ML-r2SCAN+rVV10 predicts that Fm-3m ErAs(100) on P4/nmm WO3(001) has an interface dipole of -2.24 eV.